Machine-learning estimates for materials that may not exist

We ran ML-r²SCAN on Ir1 La1 P1 Rh1 Sb1 [P4/nmm] and found that its hyperbolic bandwidth is 0.00 eV.

When Cu1 La1 Ni1 [Pmma] is calculated with ML-r²SCAN, the hyperbolic bandwidth is 0.00 eV.

When Cu1 Rh1 Ti2 [P4/mmm] is calculated with ML-r²SCAN, the hyperbolic bandwidth is 0.00 eV.

When Zr3U2Sb3Ir4Ru3 [I-4m2] is calculated with ML-r²SCAN, the hyperbolic bandwidth is 0.00 eV.

When YPd3Cu4 [I4/mmm] is calculated with ML-r²SCAN, the hyperbolic bandwidth is 0.00 eV.

We ran ML-r²SCAN on Zr10Sn3Bi3 [P-62m] and found that its hyperbolic bandwidth is 0.00 eV.

When Ba1 In1 Ir1 Mg2 [P4/mmm] is calculated with ML-r²SCAN, the hyperbolic bandwidth is 0.00 eV.

We ran ML-r²SCAN on Ag1 Dy1 Sc1 [P63/mmc] and found that its hyperbolic bandwidth is 0.00 eV.

When Cu2 Mg1 S3 [P21/m] is calculated with ML-r²SCAN+rVV10, the hyperbolic bandwidth is 0.71 eV.

When Ba1 Ga4 Rh1 [Cmcm] is calculated with ML-r²SCAN, the hyperbolic bandwidth is 0.00 eV.

When Cu1 Pd8 Te2 [C2/m] is calculated with ML-r²SCAN, the hyperbolic bandwidth is 0.00 eV.

When Ga1 Pt6 Sn1 [P4/mmm] is calculated with ML-r²SCAN, the hyperbolic bandwidth is 0.00 eV.

When CuIn2Ru3 [P4/mmm] is calculated with ML-r²SCAN, the hyperbolic bandwidth is 0.00 eV.

We ran ML-r²SCAN on Ga5 Mg1 [Cmmm] and found that its hyperbolic bandwidth is 0.00 eV.

When Pt7 Si2 Ti1 [I4/mmm] is calculated with ML-r²SCAN, the hyperbolic bandwidth is 0.00 eV.

We ran ML-r²SCAN on Al1 Pd2 Sr2 [C2/m] and found that its hyperbolic bandwidth is 0.00 eV.

When Cu5 Zn1 [C2/m] is calculated with ML-r²SCAN, the hyperbolic bandwidth is 0.00 eV.

We ran ML-r²SCAN on Eu2FeScO6 [P21/c] and found that its hyperbolic bandwidth is 0.00 eV.

When Ca3Mg3In8 [Immm] is calculated with ML-r²SCAN, the hyperbolic bandwidth is 0.00 eV.

We ran ML-r²SCAN on Al1 Au1 Mg4 N2 [P-6m2] and found that its hyperbolic bandwidth is 0.68 eV.

We ran ML-r²SCAN on Ca1 In4 Pb1 Y2 [R-3m] and found that its hyperbolic bandwidth is 0.00 eV.

When WCuGe2 [P4/nmm] is calculated with ML-r²SCAN, the hyperbolic bandwidth is 0.00 eV.

We ran ML-r²SCAN on Ag1 Lu2 Mg6 [P-62m] and found that its hyperbolic bandwidth is 0.00 eV.

When In2 Rh1 Sr1 Ti1 [I-4m2] is calculated with ML-r²SCAN, the hyperbolic bandwidth is 0.00 eV.